Learned estimates of DFT results (not first-principles results):

Calculations on Fr2Ca12HgTe11S3 in #2 with ML-r2SCAN and r2SCAN+rVV10 yield a high-frequency dielectric constant of 5.4.
Calculations on SrLuMoPbO6 in #2 with ML-r²SCAN yield a high-frequency dielectric constant of 6.1.
With ML-r2SCAN and HSE06, we obtain for Sr2InOsO6 in #225 a high-frequency dielectric constant of 4.6.
With ML-r²SCAN, we obtain for TlH3S2 in #12 a high-frequency dielectric constant of 4.5.